Predictions of a model fitted to DFT (not calculations):

When orthorhombic rubidium metatitanate (Rb$_2$TiO$_3$) (Cmce) is calculated with ML-r2SCAN+U, the volume is 19.9 Å^3/atom.